Surrogate-model predictions

- Sc5Si3(0001)/TaNi2(110) stack: ML-predicted r²SCAN+rVV10 W_sep 3.81 J m⁻²
- SnO2(100)/YAlO3(100) stack: ML-predicted r²SCAN+rVV10 W_sep 1.44 J m⁻²